Machine-learning estimates, not calculations

## cation-ordered rock-salt lithium orthoniobate (100) on tin selenide (010) (Cmcm)
surrogate r2SCAN+rVV10 results
W_sep: 0.44 J/m2